Estimates for ideal, clean interfaces

[ML-r2SCAN+rVV10] Cs(111) [Im-3m]/Bi2Se3(0001) [R-3m] interface (remark: this method failed a lab check: work of separation): work per unit area to separate the interface into two free surfaces = 0.72 J/m^2
[ML-r2SCAN+rVV10] SrAgP(10-10) [P63/mmc]/KLaS2(10-14) [R-3m] interface: work per unit area to separate the interface into two free surfaces = 0.67 J/m^2
[ML-r2SCAN+rVV10] Yb(110) [Fm-3m]/YSi2(103) [I41/amd] interface: work per unit area to separate the interface into two free surfaces = 1.86 J/m^2
[ML-r2SCAN+rVV10] ThNi2(10-10) [P6/mmm]/AgI(110) [F-43m] interface (remark: this method failed a lab check: work of separation): work per unit area to separate the interface into two free surfaces = 1.67 J/m^2
[ML-r2SCAN+rVV10] SnO(001) [P4/nmm]/Mg2Si(110) [Fm-3m] interface: work per unit area to separate the interface into two free surfaces = 0.38 J/m^2
[ML-r2SCAN+rVV10] MoSi2(101) [I4/mmm]/Zn2V2O7(021) [C2/m] interface (remark: this method failed a lab check: work of separation): work per unit area to separate the interface into two free surfaces = 1.43 J/m^2
[ML-r2SCAN+rVV10] Pm-3n Nb3Te(100) on R-3m SrSn2As2(0001): work per unit area to separate the interface into two free surfaces = 1.94 J/m^2
[ML-r2SCAN+rVV10] P42/mnm IrO2(100) on Pm-3m YbIn(110): work per unit area to separate the interface into two free surfaces = 3.67 J/m^2
[ML-r2SCAN+rVV10] P4/nmm SnO(001) on Cmc21 HfGeTe4(010): work per unit area to separate the interface into two free surfaces = 0.24 J/m^2
[ML-r2SCAN+rVV10] MgMoN2(10-10) [P63/mmc]/GaAs(110) [F-43m] interface: work per unit area to separate the interface into two free surfaces = 1.1 J/m^2
[ML-r2SCAN+rVV10] Ti2AlC(0001) [P63/mmc]/Pt3Si(10-1) [C2/m] interface: work per unit area to separate the interface into two free surfaces = 5.06 J/m^2
[ML-r2SCAN+rVV10] TiSb2(112) [I4/mcm]/LaRh2(111) [Fd-3m] interface: work per unit area to separate the interface into two free surfaces = 2.97 J/m^2
[ML-r2SCAN+rVV10] Ti8C5(0001) [R-3m]/InSe(0001) [P63/mmc] interface (remark: this method failed a lab check: work of separation): work per unit area to separate the interface into two free surfaces = 2.55 J/m^2
[ML-r2SCAN+rVV10] ZrB12(100) [Fm-3m]/Rh2O3(100) [Pbcn] interface (remark: this method failed a lab check: work of separation): work per unit area to separate the interface into two free surfaces = 3.95 J/m^2
[ML-r2SCAN+rVV10] P63/mmc Pt2Si3(0001) on Pnma BaCu2S2(101) (remark: this method failed a lab check: work of separation): work per unit area to separate the interface into two free surfaces = 1.45 J/m^2
[ML-r2SCAN+rVV10] Ni(111) [Fm-3m]/HfGe2(021) [Cmcm] interface: work per unit area to separate the interface into two free surfaces = 3 J/m^2